## MoW/a-HfO₂ interface, with 4.5 O/nm² at the interface
ML-r2SCAN results
remark: a learned potential made the glass; this method failed a lab check
Φm,eff: 4.2 eV

## Os₃Al/a-HfO₂ interface, with 7 O/nm² at the interface
ML-r2SCAN results
remark: a learned potential made the glass; this method failed a lab check
Φm,eff: 4.6 eV

## crystalline HfW/a-HfSiO₄ interface
ML-r2SCAN results
remark: a learned potential made the glass; this method failed a lab check
Φm,eff: 4.0 eV

## crystalline HfTiSc2 on amorphous HfO2 with 4.5 O/nm² between them
ML-r2SCAN results
remark: a learned potential made the glass; this method failed a lab check
Φm,eff: 3.4 eV

## crystalline Ta₃ScN₄/a-HfO₂ interface
ML-r2SCAN results
remark: a learned potential made the glass; this method failed a lab check
Φm,eff: 4.1 eV

## crystalline Ti₃ZrC₄/a-ZrO₂ interface, with 4.5 O/nm² at the interface
ML-r2SCAN results
remark: a learned potential made the glass; this method failed a lab check
Φm,eff: 3.6 eV

## OsTi/a-ZrO₂ interface, with 7 O/nm² at the interface
ML-r2SCAN results
remark: a learned potential made the glass; this method failed a lab check
Φm,eff: 3.9 eV

## TiSi on amorphous HfO2
ML-r2SCAN results
remark: a learned potential made the glass; this method failed a lab check
Φm,eff: 3.7 eV

## crystalline Zr₃HfN₄/a-HfSiO₄ interface
ML-r2SCAN results
remark: a learned potential made the glass; this method failed a lab check
Φm,eff: 3.9 eV

## crystalline CuAu/a-HfO₂ interface, with 7 O/nm² at the interface
ML-r2SCAN results
remark: a learned potential made the glass; this method failed a lab check
Φm,eff: 6.2 eV

## IrY/a-HfO₂ interface
ML-r2SCAN results
remark: a learned potential made the glass; this method failed a lab check
Φm,eff: 3.5 eV

## AuNb on amorphous HfO2
ML-r2SCAN results
remark: a learned potential made the glass; this method failed a lab check
Φm,eff: 4.2 eV

## Ag/a-SiO₂ interface
ML-r2SCAN results
remark: a learned potential made the glass; this method failed a lab check
Φm,eff: 4.0 eV

## MnTc/a-SiO₂ interface
ML-r2SCAN results
remark: a learned potential made the glass; this method failed a lab check
Φm,eff: 4.2 eV

## Pd₃Be/a-ZrO₂ interface
ML-r2SCAN results
remark: a learned potential made the glass; this method failed a lab check
Φm,eff: 4.6 eV

## Cd₃Sr/a-SiO₂ interface
ML-r2SCAN results
remark: a learned potential made the glass; this method failed a lab check
Φm,eff: 3.1 eV